Surrogate-model predictions

With ML-predicted HSE06, we obtain for the niobium–titanium complex (Nb_Zr–Ti_Zr) in monoclinic zirconia (space group No. 14) (remark: shallow levels aren't counted) a transition level below conduction band (+1/0) of 1.69 eV.
Calculations on the sodium–tantalum complex (Na_Hf–Ta_Hf) in o-hafnium oxide (space group No. 29) with estimated HSE06 (remark: shallow levels aren't counted) yield a transition level below conduction band (-5/-6) of 0.34 eV.